# Estimates from a network trained on simulations for known or invented materials (not simulated directly)

According to ML-r2SCAN+rVV10 shifted to the HSE06 gap, P28H34Pt4 (space group P-1, triclinic) has a theoretical maximum power conversion efficiency of a 0.5 μm thick solar cell from direct absorption of 18.4 %.
At the ML-r2SCAN level, DyNiSn (space group P63mc, hexagonal) shows an interband contribution to ε_2 at 0.5 eV of 23.9.
According to ML-r2SCAN+rVV10, a D8m W5Si3 (101)/monoclinic Y2GeO5 (20-1) junction has an interfacial dipole shift of 1.22 eV.
At the ML-r2SCAN with HSE06 band edges level, a Cl-on-O substitution (Cl_O) in CaZrGeO5 (space group P-1, triclinic) (at the allowed chemical potentials that minimize its formation energy) (remark: further charges may be stable) shows a charge-state 0 formation energy (E_F at the VB maximum) of 2.83 eV.
At the ML-r2SCAN level, Sr9Ag4Ge6Pd12Pt7 (space group C2/m) shows a 700–1350 nm absorption cross section per volume of a sphere in water in the small-particle limit of 6.29 μm²/μm³.
According to ML-r2SCAN, V20Zn3In5P2N10 (space group P-6m2, hexagonal) has an interband contribution to ε_2 at 5 eV of 10.0.
At the ML-r2SCAN level, GdMn4B4 (space group P42/n, tetragonal) shows a volume dependence of the magnetic moment, ∂ln m/∂ln V of 0.78.
At the ML-r2SCAN+U level, Cu2TaOsO6 (space group P21/c, monoclinic) (T/K = 300) shows a Γ_4ph as a percentage of Γ_total for heat-carrying phonons of 12.0.
At the ML-r2SCAN level, Sr5CdCu2Ni2Sn2 (space group P-1) shows an intensity reflection coefficient at 650 nm of 53.7 %.
At the ML-r2SCAN with HSE06 band edges level, H in an interstitial position (H_i) in orthorhombic aluminum molybdate (at the allowed chemical potentials that minimize its formation energy) (remark: further charges may be stable) shows a charge-state -1 formation energy (E_F at the VB maximum) of 6.74 eV.
At the ML-r2SCAN+rVV10 shifted to the HSE06 gap level, C4H22Br3O10Pr (space group P-1, triclinic) (remark: 4f levels left out) shows a predicted absorption onset energy minus bandgap of 0.177 eV.
According to ML-r2SCAN, ZrCuSi (space group I4/mmm, tetragonal) has a ⟨ε_2^inter⟩ (800–2500 nm) of 20.8.